Estimates for ideal, clean interfaces

| Formula | Theory | Remark | Work of separation W_sep [J m-2] |
|---|---|---|---|
| CoAl(100) (Pm-3m) deposited on In(101) (I4/mmm) | ML-r2SCAN+rVV10 | - | 3.92 |
| TiSi(110) (Pnma) deposited on Ni3Sn4(20-1) (C2/m) | ML-r2SCAN+rVV10 | - | 2.57 |
| Pm-3m Cu3Au(111) on Pm-3n Cr3Si(111) | ML-r2SCAN+rVV10 | - | 3.49 |
| HgF2(110) (Fm-3m) deposited on Ge(110) (Fd-3m) | ML-r2SCAN+rVV10 | - | 2.4 |
| TmMg(100) (Pm-3m) deposited on TaBO4(110) (I4_1/amd) | ML-r2SCAN+rVV10 | this method failed a lab check: work of separation | 2.37 |
| PbTe(111) (Fm-3m) deposited on BaZnOS(011) (Cmcm) | ML-r2SCAN+rVV10 | - | 0.51 |
| Be(0001) (P6_3/mmc) deposited on PtGe(001) (Pnma) | ML-r2SCAN+rVV10 | - | 2.17 |
| Pm-3m HoHg(110) on R-3m Bi2Se3(0001) | ML-r2SCAN+rVV10 | this method failed a lab check: work of separation | 1.62 |
| NbAs(001) (I4_1md) deposited on GeF2(100) (P2_12_12_1) | ML-r2SCAN+rVV10 | this method failed a lab check: work of separation | 2.2 |
| Ni3Sn4(001) (C2/m) deposited on YAg(110) (Pm-3m) | ML-r2SCAN+rVV10 | - | 2.37 |
| Pnma BaCu2Se2(001) on P63mc BeO(11-20) | ML-r2SCAN+rVV10 | - | 0.66 |
| VNi3(112) (I4/mmm) deposited on LaCu2(0001) (P6/mmm) | ML-r2SCAN+rVV10 | - | 3.65 |
| Sn(100) (I4_1/amd) deposited on CaCN2(01-12) (R-3m) | ML-r2SCAN+rVV10 | this method failed a lab check: work of separation | 0.44 |
| Ba(110) on KCl(001) (rock salt structure) | ML-r2SCAN+rVV10 | this method failed a lab check: a work of adhesion's change between two substrates | 0.22 |
| Pm-3m TmIn3(111) on Pm-3m BaMoO3(111) | ML-r2SCAN+rVV10 | - | 2.28 |
| Zn(0001) on Li3PO4(010) (lithiophosphate structure) | ML-r2SCAN+rVV10 | this method failed a lab check: a work of adhesion's change between two substrates | 0.46 |